These calculated values have been blurred a little, so none is exact.

In the approximate HSE06 description of Sc on Hf's site next to a vacancy of O in HfO2 (Pca21), the binding energy (positive if they attract) (between neutral defects) is 3.64 eV.
Question: For the magnesium–tin complex (Mg_Ga–Sn_Ga) in β-gallium sesquioxide, what is the binding energy (positive if they attract) (between neutral defects) in approximate HSE06? Answer: 3.95 eV.
Modelling the yttrium–yttrium complex (Y_Zr–Y_Zr) in zircon-type ZrSiO4 with approximate HSE06, one finds that the binding energy (positive if they attract) (between neutral defects) is 0.36 eV.
In approximate HSE06, the binding energy (positive if they attract) (between neutral defects) associated with the carbon–phosphorus complex (C_Si–P_Ge) in zincblende Si0.5Ge0.5 (modeled as an ordered alloy) (remark: C_Si–P_Ge(0) can rearrange into a lower defect; C_Si(0) can rearrange into a lower defect) is about -0.32 eV.
In approximate HSE06, the binding energy (positive if they attract) (between neutral defects) associated with the arsenic–beryllium complex (As_N–Be_Ga) in gallium mononitride (GaN) (remark: As_N–Be_Ga can rearrange into a lower defect) is about 1.2 eV.
For the magnesium–sulfur complex (Mg_Ga–S_As) in gallium monoarsenide (GaAs), approximate HSE06 gives the binding energy (positive if they attract) (between neutral defects) as about 1.8 eV.
The entry for the sulfur–fluorine complex (S_O–F_i) in m-hafnium(IV) oxide (remark: S_O–F_i can rearrange into a lower defect; the host may rearrange around F_i(0); F_i can rearrange into a lower defect) records the approximate HSE06 binding energy (positive if they attract) (between neutral defects) as about 1.6 eV.
As for the sulfur–sulfur complex (S_As–S_As) in gallium monoarsenide (GaAs) (remark: the host may rearrange around S_As–S_As(0)), the binding energy (positive if they attract) (between neutral defects) with approximate HSE06 comes out at 0.35 eV.
The predicted binding energy (positive if they attract) (between neutral defects) for the germanium–vacancy complex (Ge_Y–Va_Y) in C-type yttrium sesquioxide (remark: the host may rearrange around Ge_Y–v_Y(0)), using approximate HSE06, is about 3.22 eV.
For the sulfur–hydrogen complex (S_O–H_i) in monoclinic hafnium(IV) oxide (remark: a level of S_O–H_i may be missing), approximate HSE06 gives the binding energy (positive if they attract) (between neutral defects) as 0.3 eV.
We consider the fluorine–vacancy complex (F_O–Va_La) in rhombohedral perovskite lanthanum aluminium oxide, for which the approximate HSE06 binding energy (positive if they attract) (between neutral defects) is about 5.3 eV.
Going by approximate HSE06, the binding energy (positive if they attract) (between neutral defects) for the lithium–titanium complex (Li_Mg–Ti_Mg) in magnesium monoxide (MgO) should be 4.8 eV.
In this work, the binding energy (positive if they attract) (between neutral defects) for the fluorine–oxygen complex (F_O–O_i) in ordered Hf0.5Zr0.5O2 (Pc, modeled as an ordered alloy) (remark: the host may rearrange around F_O–O_i(0)) at the approximate HSE06 level is 2.7 eV.
Approximate HSE06 puts the binding energy (positive if they attract) (between neutral defects) for the copper–gallium complex (Cu_Ga–Ga_As) in gallium monoarsenide (GaAs) (remark: Cu_Ga–Ga_As can rearrange into a lower defect) at about 1.14 eV.
With the approximate HSE06 functional, the binding energy (positive if they attract) (between neutral defects) for the carbon–vacancy complex (C_P–Va_P) in indium monophosphide (InP) works out to about 2.22 eV.
